Predictions of a model fitted to DFT for real and hypothetical materials

orthorhombic B4ScW(211) surface (space group Pbam, no. 55) by ML-DFT (r2SCAN) => surface energy 2.6 J m-2